Machine-learning estimates, not calculations

Nb3Au(100) on ZnSiN2(010) | estimated r2SCAN+rVV10 (remark: this method failed a lab check: work of separation) | W_sep: 3.37 J/m^2
Pt2Te3(0001) on hexagonal BN(0001) | estimated r2SCAN+rVV10 (remark: this method failed a lab check: work of separation) | W_sep: 0.28 J/m^2
TlBr(110) on BaSrTi2O6(100) [perovskite (110)] | estimated r2SCAN+rVV10 | W_sep: 0.59 J/m^2
P6222 NbGe2(0001) on R-3m KLaO2(0001) | estimated r2SCAN+rVV10 (remark: this method failed a lab check: work of separation) | W_sep: 0.35 J/m^2
Fm-3m LaMg3(111) on F-43m YNiSb(100) | estimated r2SCAN+rVV10 (remark: this method failed a lab check: work of separation) | W_sep: 1.86 J/m^2
V(100) on PtS2(0001) | estimated r2SCAN+rVV10 (remark: this method failed a lab check: work of separation) | W_sep: 4.29 J/m^2
hexagonal NbN(10-12) on Nb3Au(100) | estimated r2SCAN+rVV10 | W_sep: 3.99 J/m^2
P4mm BaTiO3(110) on Cc Ga2Se3(010) | estimated r2SCAN+rVV10 | W_sep: 1.11 J/m^2